# Properties predicted by machine learning for real and hypothetical materials (not first-principles results)

Calculations on a crystalline Mo3WC4 gate on a-HfO2 with ML-DFT-r2SCAN (remark: a learned potential made the glass; this method failed a lab check) yield an eWF of 4.32 eV.
Calculations on a largely disordered PtW gate on a-HfO2, interfacial oxygen 2 nm⁻² with ML-DFT-r2SCAN (remark: a learned potential made the glass; this method failed a lab check) yield an eWF of 4.56 eV.
Calculations on In3Nb on amorphous ZrO2 with ML-DFT-r2SCAN (remark: a learned potential made the glass; this method failed a lab check) yield an eWF of 4.05 eV.
With ML-DFT-r2SCAN, we obtain for a ReMg gate on a-HfSiO4 (remark: a learned potential made the glass; this method failed a lab check) an eWF of 3.71 eV.
With ML-DFT-r2SCAN, we obtain for a crystalline TlSc gate on a-HfSiO4, interfacial oxygen 7 nm⁻² (remark: a learned potential made the glass; this method failed a lab check) an eWF of 4.02 eV.
Calculations on a crystalline Pt3ZrC4 gate on a-HfO2 with ML-DFT-r2SCAN (remark: a learned potential made the glass; this method failed a lab check) yield an eWF of 4.36 eV.
With ML-DFT-r2SCAN, we obtain for a BaSi gate on a-Al2O3 (remark: a learned potential made the glass; this method failed a lab check) an eWF of 3.26 eV.
Calculations on a crystalline NbPt gate on a-HfO2 with ML-DFT-r2SCAN (remark: a learned potential made the glass; this method failed a lab check) yield an eWF of 4.20 eV.
With ML-DFT-r2SCAN, we obtain for a Mo3Sn gate on a-HfO2 (remark: a learned potential made the glass; this method failed a lab check) an eWF of 4.08 eV.
With ML-DFT-r2SCAN, we obtain for a CoTi gate on a-HfO2 (remark: a learned potential made the glass; this method failed a lab check) an eWF of 3.68 eV.
Calculations on crystalline TiN on amorphous ZrO2 with ML-DFT-r2SCAN (remark: a learned potential made the glass; this method failed a lab check) yield an eWF of 3.63 eV.
Calculations on crystalline Ti3ZrN4 on amorphous ZrO2 with 4.5 O/nm² between them with ML-DFT-r2SCAN (remark: a learned potential made the glass; this method failed a lab check) yield an eWF of 4.41 eV.